Predictions of a model fitted to DFT for known or invented materials (not calculations):

With ML-r²SCAN with HSE06 band edges, we obtain for the TaC/AlGaN2 (10-10) interface (remark: this method failed a lab check) an electron barrier of 1.46 eV.